Estimates for ideal, clean interfaces

| Crystal | Method | Remark | Result |
|---|---|---|---|
| P21/m Pt6Si5(001) on Fm-3m Ca(111) | ML-predicted r2SCAN+rVV10 | - | ideal work of separation (W_sep) 2.9 J m-2 |
| fcc platinum(111)/tetragonal magnesium silicon arsenide (100) | ML-predicted r2SCAN+rVV10 | this method failed a lab check: work of separation | ideal work of separation (W_sep) 2.78 J m-2 |
| orthorhombic BaAg₂(121)/cubic lanthanum phosphide (100) | ML-predicted r2SCAN+rVV10 | this method failed a lab check: work of separation | ideal work of separation (W_sep) 1.04 J m-2 |
| fcc gold(111)/tetragonal pentaniobium trisilicide (100) | ML-predicted r2SCAN+rVV10 | - | ideal work of separation (W_sep) 3.44 J m-2 |
| hexagonal Zr₅Al₃C(101̄0)/rock-salt potassium iodide (110) | ML-predicted r2SCAN+rVV10 | this method failed a lab check: work of separation | ideal work of separation (W_sep) 0.46 J m-2 |
| Pnma CaZrO3(001) on Pa-3 PtP2(110) | ML-predicted r2SCAN+rVV10 | - | ideal work of separation (W_sep) 1.4 J m-2 |
| tetragonal molybdenum disilicide (101)/cubic cesium auride (110) | ML-predicted r2SCAN+rVV10 | this method failed a lab check: work of separation | ideal work of separation (W_sep) 1.28 J m-2 |
| P63/mmc Zr(0001) on P-3m1 PtSe2(0001) | ML-predicted r2SCAN+rVV10 | - | ideal work of separation (W_sep) 2.33 J m-2 |
| fcc thorium(111)/cubic Nb₃Al₂C(100) | ML-predicted r2SCAN+rVV10 | - | ideal work of separation (W_sep) 3.26 J m-2 |
| titanium dioxide (100) [P4₂/mnm]/tetragonal neodymium oxybromide (001) | ML-predicted r2SCAN+rVV10 | - | ideal work of separation (W_sep) 0.24 J m-2 |
| cubic Ta₃Al₂C(110)/fcc actinium(110) | ML-predicted r2SCAN+rVV10 | - | ideal work of separation (W_sep) 2.46 J m-2 |
| Fm-3m Ir2P(111) on R-3m PtCoO2(01-12) | ML-predicted r2SCAN+rVV10 | - | ideal work of separation (W_sep) 2.28 J m-2 |
| hexagonal niobium diboride (0001)/hexagonal YGa₂(0001) | ML-predicted r2SCAN+rVV10 | - | ideal work of separation (W_sep) 3.83 J m-2 |
| trigonal lanthanum oxide (0001)/trigonal praseodymium(III) oxide (0001) | ML-predicted r2SCAN+rVV10 | - | ideal work of separation (W_sep) 2.19 J m-2 |
| Fm-3m Ir(100) on Fm-3m HfB12(100) | ML-predicted r2SCAN+rVV10 | - | ideal work of separation (W_sep) 6.13 J m-2 |
| Fm-3m Au(111) on R32 Ni3Se2(10-11) | ML-predicted r2SCAN+rVV10 | - | ideal work of separation (W_sep) 1.27 J m-2 |
| K(110) on C(0001) (graphite structure) | ML-predicted r2SCAN+rVV10 | this method failed its lab check | separation work 0.49 J m-2 |
| cubic lanthanum(111)/cubic barium fluoride (111) | ML-predicted r2SCAN+rVV10 | this method failed a lab check: work of separation | ideal work of separation (W_sep) 0.66 J m-2 |
| δ-Ni₂Si(001)/monoclinic Cu₂SiS₃(010) | ML-predicted r2SCAN+rVV10 | this method failed a lab check: work of separation | ideal work of separation (W_sep) 2 J m-2 |
| tetragonal Ir₃Si(101)/tetragonal platinum(II) sulfide (112) | ML-predicted r2SCAN+rVV10 | this method failed a lab check: work of separation | ideal work of separation (W_sep) 2.68 J m-2 |
| tetragonal barium molybdate (001)/monoclinic Gd₃BiO₃(100) | ML-predicted r2SCAN+rVV10 | - | ideal work of separation (W_sep) 1.02 J m-2 |
| orthorhombic Ti₆Ge₅(110)/CsCl-type NdCd(111) | ML-predicted r2SCAN+rVV10 | - | ideal work of separation (W_sep) 2.56 J m-2 |
| Ibam V6Si5(010) on Pnnm CuSe2(010) | ML-predicted r2SCAN+rVV10 | - | ideal work of separation (W_sep) 2.95 J m-2 |
| cubic Ba₃SnO(110)/trigonal GST(0001) | ML-predicted r2SCAN+rVV10 | this method failed a lab check: work of separation | ideal work of separation (W_sep) 0.83 J m-2 |
| rhombohedral alumina(0001)/hexagonal SrCuAs(0001) | ML-predicted r2SCAN+rVV10 | - | ideal work of separation (W_sep) 1.38 J m-2 |
| hexagonal tungsten carbide (112̄0)/spinel magnesium orthogermanate (111) | ML-predicted r2SCAN+rVV10 | this method failed a lab check: work of separation | ideal work of separation (W_sep) 2.77 J m-2 |
| bcc tantalum(100)/monoclinic zirconia(110) | ML-predicted r2SCAN+rVV10 | this method failed a lab check: work of separation | ideal work of separation (W_sep) 2.2 J m-2 |
| cubic V₃Sb(111)/MAX-phase Ti₂AlN(0001) | ML-predicted r2SCAN+rVV10 | - | ideal work of separation (W_sep) 4.06 J m-2 |
| rhombohedral LaCuO₃(011̄2)/fcc nickel(110) | ML-predicted r2SCAN+rVV10 | - | ideal work of separation (W_sep) 3.55 J m-2 |
| rutile ruthenium dioxide (101)/fcc gold(111) | ML-predicted r2SCAN+rVV10 | - | ideal work of separation (W_sep) 1.02 J m-2 |
| cubic Laves phase PrPt₂(100)/tetragonal CZTSe(001) | ML-predicted r2SCAN+rVV10 | this method failed a lab check: work of separation | ideal work of separation (W_sep) 2.55 J m-2 |
| Fm-3m Au(100) on Fdd2 Sr3As4(010) | ML-predicted r2SCAN+rVV10 | this method failed a lab check: work of separation | ideal work of separation (W_sep) 1.38 J m-2 |